# ML estimates for possibly hypothetical materials (not calculations)

the magnesium beryllium selenide MgBeSe2 in No. 8 was studied in ML-r²SCAN, where its index of refraction (n) equals 2.22. CaMnNiPtO6 in P-1 was studied in ML-r²SCAN+U, where its energy advantage of parallel spin alignment over the best alternative arrangement equals -4 meV per magnetic atom. the indium hafnium sulfide InHf4S8 in No. 216 was studied in ML-r²SCAN, where its interband imaginary permittivity ε″ at 1.5 eV equals 1.84. Within ML-r²SCAN, the (101) surface plane of lanthanum yttrium gallium oxide LaY2GaO6 in No. 1 (from the bulk band edges) is found to have an electron affinity χ of 1.20 eV. a film of P21/m ZrTe3(101) on Pm-3m TmTl(111) was studied in ML-r²SCAN+rVV10, where its ΔΦ (ZrTe3 relative to TmTl) equals 1.62 eV. Within ML-r²SCAN+rVV10, a film of Pm-3m LaPd3(111) on Fm-3m Na2Te(111) is found to have an interface dipole of 1.46 eV. Within ML-r²SCAN with spin–orbit coupling, SrScPO in No. 26 is found to have a valence-band spin-splitting coefficient α of 0.1065 eV Å. the vanadium zinc copper silicide VZnCu18Si2 in No. 123 was studied in ML-r²SCAN, where its spectral reflectance R(λ) at 450 nm equals 60.5 %. Ca4PtFeV2O12 in No. 2 was studied in ML-r²SCAN+U, where its energy advantage of parallel spin alignment over the best alternative arrangement equals -5 meV per magnetic atom. ordered Hf0.25Zr0.75Rh in No. 123 was studied in ML-r²SCAN, where its density of states at the Fermi energy equals 0.93 per eV per atom. Within ML-r²SCAN, Sr2AgAsI2 in P63/mmc is found to have an estimated smallest direct band-gap energy Eg,dir of 1.22 eV. Within ML-r²SCAN, MoRuRhGe in Pmmm is found to have an ε2 at 633 nm of 34.9. SrCaAuGe2 in P42/nmc was studied in ML-r²SCAN, where its Debye temperature (ΘD) equals 256 K. Within ML-r²SCAN, the copper cobalt palladium oxide CuCoPdO4 in No. 74 is found to have a logarithmic volume derivative of the magnetic moment of 1.26. A niobium substitutional on zirconium (Nb(Zr)) in GeZr3O8 in No. 1 was studied in ML-DD-RSH-CAM (remark: further charges may be stable), where its donor ionization energy (+/0) equals 2.36 eV. the Ca-Au-Zn compound Ca3Au8Zn3 in No. 12 was studied in ML-r²SCAN, where its product of resistivity and mean free path equals 17.0 ×10⁻¹⁶ Ω m².